Approximate values from a learned model for possibly hypothetical materials (not simulated directly).

Q: What does ML-r2SCAN give for cubic intermetallic YWIn3 (Pm-3m)?
A: The bulk modulus B is 96 GPa.

Q: What does ML-r2SCAN with HSE06 band edges give for Si-site vanadium in orthorhombic osmium silicide Os2Si3 (Pbcn) (remark: further charges may be stable)?
A: The ε(+/0) − Ev is 0.6 eV.

Q: What does ML-r2SCAN give for a dilute Zn solute in Ni (P63/mmc)?
A: The dissolution energy from the elemental solute is -0.4 eV.

Task: estimate the ML-r2SCAN result for monoclinic intermetallic CaAu3Ga3 (P21/m).
Answer: estimated VBM–CBM gap 0.0 eV

Q: What does ML-r2SCAN give for trigonal intermetallic Zr2CuIn (P-3m1)?
A: The estimated VBM–CBM gap is 0.0 eV.

Task: estimate the ML-r2SCAN with HSE06 band edges result for CuAl2 on InAlP2(001) (remark: this method failed a lab check).
Answer: n-type barrier height 1.0 eV

Q: What does ML-r2SCAN give for orthorhombic BiIrK2MnO6 (Pca21)?
A: The bulk modulus B is 66 GPa.

Q: What does ML-HSE06 give for rhombohedral manganese zinc palladium fluoride Mn2ZnPdF12 (R-3)?
A: The high-frequency dielectric constant ε∞ is 3.0.

Q: What does ML-r2SCAN, quasi-harmonic to first order give for orthorhombic intermetallic MnZn4FeAg (Fddd)?
A: The r²SCAN orientation-averaged coefficient of linear thermal expansion at 300 K is 19 ppm/K.

Task: estimate the ML-HSE06 result for Ge–Si–Te–Se glass (14 at.% Ge, 12 at.% Si, 35 at.% Te and 39 at.% Se) (remark: a learned potential made the glass).
Answer: estimated Eg (without band tails) 1.8 eV

Q: What does ML-r2SCAN give for the InTa/SiO2 interface (remark: a learned potential made the glass; this method failed a lab check)?
A: The gate electrode EWF is 4.2 eV.

Q: What does ML-r2SCAN give for the (10-10) surface of Cd16Se13S3 (P63/mmc)?
A: The surface energy σ is 0.4 J/m².